ScAuO$_3$(101) surface (space group No. 57) was studied in ML-r²SCAN, where its surface energy equals 1.0 J/m2.